Note: every value here is a machine-learned estimate of the named method's result; none was calculated or measured. Some random noise has been added.

In ML-hybrid DFT (HSE06), the complex binding energy for neutral defects (positive means attraction) associated with a Mn–F defect pair ($\mathrm{Mn_{i}}$–$\mathrm{F_{i}}$) in ceria (CeO$_{2}$) is about 2.8 eV.
At the ML-hybrid DFT (HSE06) level, the E<sub>bind</sub> (positive if bound) for neutral pair from neutral constituents for a substitutional bismuth dopant complexed with an interstitial carbon atom in germanium (Ge) is 0.8 eV.
For a pair made of a Zn-for-Ti substitution and a native O interstitial in tetragonal strontium titanium oxide (No. 140), the ML-hybrid DFT (HSE06) pair binding energy for neutral defects (positive = bound) is about -0.16 eV.
Evaluating the binding energy (positive if they attract) (between neutral defects) for the S–Fe complex (Sᵢ–Fe_Si) in diamond cubic silicon with ML-hybrid DFT (HSE06) gives 1.6 eV.
If you need the binding energy (neutral pair from neutral constituents, positive means attraction) for V_Si-Co_Si in diamond cubic elemental silicon, ML-hybrid DFT (HSE06) gives about 2.4 eV.
What does ML-DFT (r2SCAN) give for the segregation energy (minimum dopant energy over interface sites minus its energy within the semiconductor) of one vanadium atom in an interstitial position in the interfacial region of Re/SiGe(110) (remark: an idealized interface)? -2.69 eV.
The table lists the ML-hybrid DFT (HSE06) pairwise binding energy for 1L-MoS2 containing the V_S defect and substitutional Ge on the Mo site as nearest neighbours (remark: all defects neutral) as about 2.7 eV.
The value we adopt for the ML-DFT (r2SCAN) interfacial work of separation (both surfaces relaxed, impurity retained by the one that binds it more strongly) of an interface holding 1.0e15 atoms/cm² of Mg between Mo(110) and Sc2O3(110) (remark: not checked against measurements) is about 1.1 J m⁻².
